Machine-learning estimates, not calculations

| crystal | space group | system | functional | result |
|---|---|---|---|---|
| CuAu-I ordered InGaAs2 | P-4m2 | nearest-neighbor pair of Ti in place of one In atom and C substituting for As, an ordered alloy | surrogate HSE06 | energy gain upon C_As(-1) + Ti_In(+1) → C_As–Ti_In(0) 0.28 eV |
| C-type Sc2O3 | - | Sn on Sc's site next to interstitial Co | estimated HSE06 | binding energy for Sn_Sc(+1) + Co_i(+1) → Sn_Sc–Co_i(+2) -0.15 eV |
| monoclinic ZrO2 | P21/c | Sn on the Zr sublattice as a nearest neighbour of Ti occupying one Zr site | ML-HSE06 | binding energy (positive if they attract) (between neutral defects) 0.11 eV |
| beta-Ga2O3 | C2/m | 1NN complex of P on the Ga sublattice with Be at a site normally held by Ga | ML-HSE06 | neutral-state association energy 2.96 eV |
| corundum (Al2O3) | - | vacant O site beside Se replacing an O atom | ML-predicted HSE06 | energy released by the reaction Se_O(0) + v_O(-2) → Se_O–v_O(-2) 1.42 eV |
| wurtzite GaN | P63mc | Na at an interstitial site and one Ca atom in place of a host Ga atom on neighbouring sites | surrogate HSE06 | binding energy of the complex formed via Ca_Ga(-1) + Na_i(+1) → Ca_Ga–Na_i(0) 0.61 eV |
| c-In2O3 | - | Zr_In-Na_i pair | ML-predicted HSE06 | association energy for Zr_In(+1) + Na_i(+1) → Zr_In–Na_i(+2) -0.33 eV |
| diamond | - | Cu_C substitution next to O replacing a C atom | ML-predicted HSE06 | charge-neutral pair binding energy 5.22 eV |
| rock-salt MgO | - | boron on the magnesium site paired with lanthanum substituting for magnesium | ML-estimated HSE06 | pair binding energy at total charge -1 1.62 eV |
| anatase TiO2 | I41/amd | Be at a site normally held by Ti directly beside Ba substituting for Ti | estimated HSE06 | binding energy in the neutral charge state 1.04 eV |
| diamond-cubic Ge | Fd-3m | As at a site normally held by Ge with the C_i defect as its nearest neighbour | ML-estimated HSE06 | neutral-state association energy 0.71 eV |
| rutile SnO2 | - | Be_Sn-Zn_Sn complex | ML-estimated HSE06 | neutral complex dissociation energy 1.62 eV |